Neural-network predictions for real and hypothetical materials (not simulated directly).

When the Ag (111)/CaWO$_{4}$ (112) interface is calculated with ML-r2SCAN+rVV10 with HSE06 band edges, the Schottky barrier to the conduction band is 1.4 eV. We ran ML-r2SCAN on beryllium titanium nitride (BeTiN$_{2}$) (P6$_{3}$mc) and found that its estimated E$_{gap}$ is 1.4 eV. We ran an ML model of the study of a defect (r2SCAN+rVV10, against HSE06's band edges) on a nitrogen interstitial (N$_\text{i}$) in BeBrF (P2$_{1}$/c) (remark: further charges may be stable) and found that its ΔE$_{f}$ of the defect at midgap under optimal growth conditions for its formation is 4.4 eV. We ran ML-HSE06 with spin–orbit coupling on the AlSb/AlGaSb (Al content 43.75%) heterojunction (substrate: InP(001)) (remark: this method failed a lab check) and found that its band offset VBM(AlSb) − VBM(Al$_{0.4375}$Ga$_{0.5625}$Sb) is -0.3 eV. We ran ML-r2SCAN+rVV10 on yttrium silver sulfide (Y$_{5}$AgS$_{8}$) (I-4) and found that its effective mass of electrons is 1.0 m₀. We ran ML-RPBE on intermetallic Er$_{2}$Rh$_{3}$Sc$_{5}$(101) (Ibam) and found that its OH adsorption energy (RPBE) is -2.3 eV. When thallium strontium sulfide (Tl$_{2}$SrS$_{2}$) (R-3m) is calculated with ML-r2SCAN+rVV10, the effective mass of electrons is 0.5 m₀. We ran ML-PBE0 on SiAsS (Pnna) and found that its electronic dielectric constant is 6.6.